Machine-learning estimates, not calculations

{"formula": "In(101) deposited on Zr-terminated 211 MAX-structured Zr2SnC(0001)", "xc": "estimated r²SCAN+rVV10", "remark": "this method has passed no lab check, and failed one on pairs that react", "interface separation energy [J/m^2]": 3.13}
{"formula": "P4/mmm NbRu(110) on P-3m1 Sb2Te(0001)", "xc": "estimated r²SCAN+rVV10", "work of separation per unit area [J/m^2]": 2.08}
{"formula": "Cmcm HfSi2(001) on I4/mmm In(001)", "xc": "estimated r²SCAN+rVV10", "work of separation per unit area [J/m^2]": 1.5}
{"formula": "L12-ordered CuAu3(111) grown on cubic Fe(110)", "xc": "estimated r²SCAN+rVV10", "work of separation per unit area [J/m^2]": 3.57}
{"formula": "cubic Laves phase LuIr2(111) grown on α-CaF2(111)", "xc": "estimated r²SCAN+rVV10", "remark": "this method failed a lab check: work of separation", "work of separation per unit area [J/m^2]": 0.86}
{"formula": "Ag(001) on RuO2(110) (rutile structure)", "xc": "estimated r²SCAN+rVV10", "remark": "this method has passed no lab check, and failed one on pairs that react", "interface separation energy [J/m^2]": 1.53}
{"formula": "hexagonal C(0001) grown on rhombohedral SnSb2Te4(0001)", "xc": "estimated r²SCAN+rVV10", "remark": "this method failed a lab check: work of separation", "work of separation per unit area [J/m^2]": 0.27}
{"formula": "Pm-3m Pd3Sn(110) on F-43m YNiBi(110)", "xc": "estimated r²SCAN+rVV10", "remark": "this method failed a lab check: work of separation", "work of separation per unit area [J/m^2]": 2.56}
{"formula": "Sb(0001) deposited on molybdenum disilicide-structured MoSi2(110)", "xc": "estimated r²SCAN+rVV10", "remark": "this method has passed no lab check, and failed one on pairs that react", "interface separation energy [J/m^2]": 1.29}
{"formula": "hexagonal LaCu2(0001) grown on hexagonal Ru(10-10)", "xc": "estimated r²SCAN+rVV10", "work of separation per unit area [J/m^2]": 3.53}
{"formula": "orthorhombic PtGe(001) grown on orthorhombic SiS2(110)", "xc": "estimated r²SCAN+rVV10", "remark": "this method failed a lab check: work of separation", "work of separation per unit area [J/m^2]": 0.26}
{"formula": "body-centered cubic Na(110) grown on zinc-blende BN(110)", "xc": "estimated r²SCAN+rVV10", "remark": "this method failed a lab check: work of separation", "work of separation per unit area [J/m^2]": 0.99}